compound, symmetry, case, theory, remark, result
Y2Os3Si5, P4/mnc, (211) surface, ML-r2SCAN meta-GGA, -, work function 4.15 eV
Cu2Al2S3O, C2, O vacancy, ML-DD-RSH-CAM, further charges may be stable, transition level above valence band (0/-1) 3.08 eV
silicon(111) covered by cobalt arsenide, -, -, ML-r²SCAN with HSE06 band edges, this method failed a lab check, electron barrier 0.51 eV
yttrium diboride (10-10) deposited on CaGeN2(101), -, -, ML-r²SCAN+rVV10, this method failed a lab check, work of separation 3.19 J/m²
Ba2TiO4, P21/m, molybdenum substitutional on titanium, ML-r²SCAN+rVV10 with HSE06 band edges, further charges may be stable, transition level above valence band (0/-1) 5.07 eV
Rb2PaTaO6(10-11) surface, P63/mmc, from the bulk band edges, ML-r2SCAN meta-GGA, -, ionization potential 4.83 eV
Ba2CoRhAs2, Pm, -, ML-HSE06 hybrid DFT, -, predicted band gap 0.00 eV
Au(111) on KBr(110) (rock salt structure), -, -, ML-r²SCAN+rVV10 with HSE06 band edges, -, electron barrier 3.06 eV
Sr4Sn4O11, P1, boron at an interstitial site, "an ML model of the study of a defect (r²SCAN, against HSE06's band edges)", further charges may be stable, "defect's formation energy in mid-gap, under the growth that favours it 3.55 eV"
"HfMo2 on Si(110), with segregated Pt", -, -, ML-r²SCAN with HSE06 band edges, this method failed a lab check, electron barrier 0.51 eV
a-W0.41Mg0.29Fe0.2Si0.1, -, -, ML-r2SCAN meta-GGA, a learned potential made the glass, formation energy 0.29 eV/atom
Sr2Ir2O2Se3, C2/m, at 300 K, ML-r²SCAN+rVV10, -, isotopically pure lattice thermal conductivity 5.4 W/(m K)
SrV2O6(111) surface, C2/m, -, ML-r²SCAN+U+rVV10, -, surface energy 0.62 J/m²
Ca5Ge3O11, P-1, rhodium substitutional on calcium, ML-DD-RSH-CAM, further charges may be stable, transition level above valence band (0/-1) 6.00 eV
Sr2MnAs2, Ibam, -, ML-r²SCAN+rVV10 and PBEsol+U, -, electronic permittivity 9.1
Fe2Rh2Pt5, C2/m, -, ML-r2SCAN meta-GGA, -, plasma frequency 3.85 eV
Cs2SiTe4, C2/m, -, ML-HSE06 hybrid DFT, -, predicted band gap 1.92 eV
"silver niobate/LaSc0.5Lu0.5O3 heterojunction, coherently strained to (001)-oriented PbSnO3", -, -, an ML model of a dielectric-dependent hybrid + spin-orbit coupling, this method failed a lab check, hole barrier from the first layer into the second 0.56 eV
AgNbO3/PbTiO3 on La0.5Bi0.5ScO3(001), -, -, an ML model of a dielectric-dependent hybrid + spin-orbit coupling, this method failed a lab check, electron barrier from the first layer into the second 0.42 eV
P4/mmm CuAu(001) on P42/mnm MgTa2O6(100), -, -, ML-r²SCAN+rVV10 with HSE06 band edges, this method failed a lab check, electron barrier 0.48 eV
Na2CaCl2Br2, Ama2, -, ML-r²SCAN+rVV10, -, mean electron effective mass 0.43 electron masses
La2N2S, C2/c, absolute temperature 300 K, ML-r²SCAN+rVV10, -, isotopically pure lattice thermal conductivity 4.0 W/(m K)
Ti with Sc in solid solution (800 K), -, -, ML-r2SCAN meta-GGA, -, free energy of segregation to grain boundaries -0.11 eV
RbMn4Ge3(001) surface, P4/mmm, -, ML-r²SCAN+rVV10, -, work function 1.49 eV
"In0.25Al0.125Ga0.625As/aluminum arsenide heterojunction, coherently strained to (001)-oriented GaAs", -, -, ML-HSE06 + spin-orbit coupling, this method failed a lab check, electron barrier from the first layer into the second 0.20 eV
ordered In0.875Ga0.125P, F-43m, -, ML-r²SCAN+rVV10, -, mean lattice thermal conductivity with one isotope of each element at 300 K by the Boltzmann equation in r2SCAN 44 W/(m K)
NaV3O8(01-12) surface, P-3m1, -, ML-r²SCAN+rVV10, -, ionization potential 8.01 eV
LuWC2(103) surface, Pnma, -, ML-r²SCAN+rVV10, -, work function 3.79 eV
Pd2NiIr(001) surface, Cmcm, -, ML-r2SCAN meta-GGA, -, adsorption energy of CO by r2SCAN -2.03 eV
amorphous Si14Te72S14, -, -, an ML model of a learned potential, -, density 4.76 g/cm³
ordered Ba0.875Sr0.125ZrO3, I4mm, "(Ba_Sr + Sr_Ba) defect complex, charge: 0", ML-r2SCAN meta-GGA, -, energy to exchange two nearby atoms -0.09 eV
"In0.5Ga0.5As0.9375Sb0.0625/In0.5625Al0.4375As heterojunction, coherently strained to (001)-oriented In0.6875Ga0.3125As", -, -, ML-HSE06 + spin-orbit coupling, this method failed a lab check, electron barrier from the first layer into the second 0.44 eV